Compound; Method; Remark; Unrelaxed W_sep [J/m^2]
Y3Ti/amorphous Al2O3 interface; ML-r²SCAN; a learned potential made the glass; 4.1
CdPt on amorphous HfO2 with 7 O/nm² between them; ML-r²SCAN; a learned potential made the glass; 3.2
GaRu/amorphous ZrO2 interface; ML-r²SCAN; a learned potential made the glass; 1.1
crystalline Ta3MoN4/amorphous ZrO2 interface; ML-r²SCAN; a learned potential made the glass; 1.4
W3Y/amorphous ZrO2 interface; ML-r²SCAN; a learned potential made the glass; 3.6
crystalline Au3Hf/amorphous Al2O3 interface; ML-r²SCAN; a learned potential made the glass; 2.1
Mn3Pt/amorphous HfO2 interface; ML-r²SCAN; a learned potential made the glass; 2.4
largely disordered NiTc on amorphous HfO2; ML-r²SCAN; a learned potential made the glass; 2.4
crystalline Lu/amorphous Al2O3 interface, with 7 O/nm² at the interface; ML-r²SCAN; a learned potential made the glass; 3.7
IrLu/amorphous ZrO2 interface; ML-r²SCAN; a learned potential made the glass; 3.8
crystalline Ca3TaC4/amorphous ZrO2 interface; ML-r²SCAN; a learned potential made the glass; 3.5
crystalline Zr3AlC4 on amorphous HfO2 with 7 O/nm² between them; ML-r²SCAN; a learned potential made the glass; 2.6
crystalline Tc3Pt/amorphous HfO2 interface; ML-r²SCAN; a learned potential made the glass; 2.2
Zr3Nb on amorphous HfO2 with 2 O/nm² between them; ML-r²SCAN; a learned potential made the glass; 3.7
largely disordered TaY/amorphous Al2O3 interface, with 2 O/nm² at the interface; ML-r²SCAN; a learned potential made the glass; 4.1
TaPt/amorphous HfSiO4 interface; ML-r²SCAN; a learned potential made the glass; 1.6